Estimated by a model fitted to DFT

estimated r²SCAN+rVV10 predicts that NiS(02-21) [R3m] deposited on Sc$_2$C(0001) [P-3m1] has a work of separation of 4 J/m2.
estimated r²SCAN+rVV10 gives V$_2$GaC(0001) [P6$_3$/mmc] deposited on InF$_3$(10-14) [R-3c] (remark: this method failed a lab check: work of separation) a work of separation of 2.8 J/m2.
estimated r²SCAN+rVV10 gives Pa(110) [I4/mmm] deposited on SrMg(110) [Pm-3m] a work of separation of 1.8 J/m2.
estimated r²SCAN+rVV10 predicts that InSb(100) [F-43m] deposited on RuSi(100) [P2$_1$3] has a work of separation of 1.9 J/m2.
estimated r²SCAN+rVV10 predicts that Fm-3m CdO(100) on Fm-3m BaO(100) has a work of separation of 0.9 J/m2.
estimated r²SCAN+rVV10 predicts that SrMg$_2$N$_2$(0001) [P-3m1] deposited on Ba$_3$P$_4$(100) [Fdd2] has a work of separation of 0.9 J/m2.
estimated r²SCAN+rVV10 gives AlB$_2$(10-11) [P6/mmm] deposited on ScNbO$_4$(110) [P2/c] (remark: this method failed a lab check: work of separation) a work of separation of 1.4 J/m2.
estimated r²SCAN+rVV10 predicts that the Ta(110) [Im-3m]/K2PtCl6(110) [Fm-3m] interface (remark: this method failed a lab check: work of separation) has a work of separation of 2.1 J/m2.
estimated r²SCAN+rVV10 gives R-3m PtTe(0001) on Pm-3n W(111) a work of separation of 3 J/m2.
estimated r²SCAN+rVV10 predicts that Ag$_3$Sn(021) [Pmmn] deposited on Ta$_3$B$_2$(110) [P4/mbm] has a work of separation of 3 J/m2.
estimated r²SCAN+rVV10 predicts that Zr$_5$Te$_4$(110) [I4/m] deposited on TbMg(100) [Pm-3m] has a work of separation of 1.8 J/m2.
estimated r²SCAN+rVV10 predicts that TiAl(101) [P4/mmm] deposited on LaZn$_5$(11-21) [P6/mmm] has a work of separation of 2.7 J/m2.
estimated r²SCAN+rVV10 predicts that Pm-3m MgAu(110) on C2/c Cu6Sn5(001) has a work of separation of 1.7 J/m2.
estimated r²SCAN+rVV10 predicts that NbN(10-11) [P-6m2] deposited on K$_2$PdCl$_4$(100) [P4/mmm] (remark: this method failed a lab check: work of separation) has a work of separation of 1.8 J/m2.
estimated r²SCAN+rVV10 gives Pm-3m FeRh(110) on Pnnm RuSb2(010) (remark: this method failed a lab check: work of separation) a work of separation of 2.2 J/m2.
estimated r²SCAN+rVV10 predicts that Nb(100) [Im-3m] deposited on Y$_2$Si$_2$O$_7$(010) [C2/m] (remark: this method failed a lab check: work of separation) has a work of separation of 1.8 J/m2.
estimated r²SCAN+rVV10 gives V$_2$C(110) [Pbcn] deposited on InTaO$_4$(010) [P2/c] (remark: this method failed a lab check: work of separation) a work of separation of 3.1 J/m2.
estimated r²SCAN+rVV10 gives Ir$_2$Si(100) [Pnma] deposited on SrGa$_4$(101) [I4/mmm] a work of separation of 3.5 J/m2.
estimated r²SCAN+rVV10 predicts that Pb(001) bonded to Hf-ended aluminium diboride-type HfB$_2$(0001) (remark: this method has passed no lab check, and failed one on pairs that react) has a work of separation of 2.5 J/m2.
estimated r²SCAN+rVV10 gives Immm K2PtS2(011) on Fm-3m LaN(100) a work of separation of 0.5 J/m2.
estimated r²SCAN+rVV10 gives Ti$_3$B$_4$(001) [Immm] deposited on IrGe$_4$(10-10) [P3$_1$21] a work of separation of 2.9 J/m2.
estimated r²SCAN+rVV10 gives I4/mcm Ni2B(101) on Im-3m Ta(100) a work of separation of 5.3 J/m2.
estimated r²SCAN+rVV10 predicts that Cmcm V2B3(010) on Fd-3m ZrMo2(110) has a work of separation of 4.9 J/m2.
estimated r²SCAN+rVV10 gives Ti$_2$GaC(0001) [P6$_3$/mmc] deposited on NdAlO$_3$(10-14) [R-3c] (remark: this method failed a lab check: work of separation) a work of separation of 2.8 J/m2.
estimated r²SCAN+rVV10 gives I4/mcm Ta2Ni(110) on Pm-3m PrB6(111) a work of separation of 4 J/m2.
estimated r²SCAN+rVV10 gives AlF$_3$(01-12) [R-3c] deposited on SiO$_2$(10-11) [P3$_2$21] a work of separation of 1.4 J/m2.
estimated r²SCAN+rVV10 gives LaZn$_5$(0001) [P6/mmm] deposited on MnPt(110) [P4/mmm] a work of separation of 3.2 J/m2.
estimated r²SCAN+rVV10 gives Pm-3m LaZn(111) on Pm-3m MgAu(110) a work of separation of 1.9 J/m2.
estimated r²SCAN+rVV10 gives CdP$_2$(100) [Pna2$_1$] deposited on ZrO$_2$(110) [Fm-3m] a work of separation of 1 J/m2.
estimated r²SCAN+rVV10 predicts that I4/mmm VNi3(112) on P41212 SiO2(101) (remark: this method failed a lab check: work of separation) has a work of separation of 2.7 J/m2.
estimated r²SCAN+rVV10 predicts that NiTe$_2$(0001) [P-3m1] deposited on MoS$_2$(0001) [R3m] (remark: this method failed a lab check: work of separation) has a work of separation of 0.3 J/m2.
estimated r²SCAN+rVV10 gives Mg$_2$V$_2$O$_7$(010) [P-1] deposited on Ba$_4$Sb$_2$O(101) [I4/mmm] a work of separation of 0.9 J/m2.